- single-layer Bi2Se3/Al (110) interface: ML-r2SCAN+rVV10 unrelaxed work of separation W_sep 1.12 J/m²
- single-layer SnS/Rh (110) interface: ML-r2SCAN+rVV10 unrelaxed work of separation W_sep 3.75 J/m²